Estimates from a network trained on simulations for real and hypothetical materials (not calculations)

We ran ML-r²SCAN on Cs₂LiBi (space group Cmcm) and found that its electronic band gap at the r2SCAN level without SOC is 0.99 eV.
We ran ML-r2SCAN+rVV10 on amorphous 30.6Nb₂O₅·61.1HfO₂·8.3B₂O₃ (remark: a learned potential made the glass) and found that its bond length (mean) is 1.997 Å.
When Y₄Sc₁₂Mn₃S₁₉ (space group P4/mmm) is calculated with ML-r²SCAN, the stiffness matrix element C33 is 178 GPa.
We ran ML-r2SCAN+rVV10 with HSE06 band edges on niobium on the molybdenum site in RuMoS₄ (space group P6̄m2) (at the defect's most favorable μ limit) (remark: further charges may be stable) and found that its formation energy in the 0 charge state with the Fermi level at the valence band maximum is 0.29 eV.
When Sc2NiB6 (space group Pbam) is calculated with ML-r²SCAN, the spin polarisation of the current is 8 %.
We ran ML-r²SCAN on Fe₄CoSi₁₂Ni₇ (space group P2₁/m) and found that its lightness (L*) is 74.7.
We ran ML-r²SCAN on Ho₃Mg₃Cu₂Al (space group P6̄2m) and found that its ρ·λ is 15.6 ×10⁻¹⁶ Ω m².
When HfZrCAs (space group P-6m2) is calculated with ML-r²SCAN, the imaginary part of the dielectric function at 633 nm is 14.7.
We ran ML-r²SCAN on Nb₃Ru₃Ir₂ (space group P3̄) and found that its stiffness matrix element C13 is 203 GPa.
When TiAl3 on CdTe(110) is calculated with ML-r2SCAN with HSE06 band edges (remark: this method failed a lab check), the Schottky barrier Φp is 1.20 eV.
We ran ML-r2SCAN+U on Mg₂NiO₃ (space group Immm) (temperature: 300 K) and found that its coherence contribution to lattice thermal conductivity in percent is 1.1.
When Tc5ReAsTe7 (space group P-1) is calculated with ML-r²SCAN, the tensile modulus is 80 GPa.
When PtInGa5 (space group P4/mmm) is calculated with ML-r²SCAN, the reflectance at 650 nm is 80.8 %.
When Sr₄NiPt₂ (space group R3̄m) is calculated with ML-r²SCAN, the R at the reflectance dip is 38.6 %.
When Pt(111) bonded to molybdenum disilicide-type WSi₂(001) is calculated with ML-r2SCAN+rVV10 (remark: this method failed a lab check), the work of adhesion (limited to the metal's work of cohesion) is 4.24 J m-2.
When Sr₂GaSbAs (space group P2₁/m) is calculated with ML-r2SCAN+rVV10, the tensile modulus is 43.0 GPa.